Machine-learning estimates, not calculations

Q: What does ML-predicted HSE06 give for Li on Al's site next to Zn on Al's site in α-Al2O3 (space group R-3c) (remark: shallow levels aren't counted)?
A: The thermodynamic +1/0 level above the valence band is 0.69 eV.

Task: estimate the ML-predicted HSE06 result for K at an interstitial site and one Be atom in an interstitial position side by side in α-quartz SiO2 (space group P3221) (remark: shallow levels aren't counted).
Answer: +3/+1 level relative to the VBM 3.71 eV

Task: estimate the ML-predicted HSE06 result for a H atom at an interstitial site beside a Ti atom occupying a Hf site in monoclinic HfO2.
Answer: energy lowering upon pairing, Ti_Hf(-1) + H_i(-1) → Ti_Hf–H_i(-2) -0.1 eV

Task: estimate the ML-predicted HSE06 result for a complex of interstitial H and one P atom in place of a host B atom at nearest-neighbour separation in h-BN (space group P63/mmc).
Answer: binding energy when E_F lies at mid-gap 3.71 eV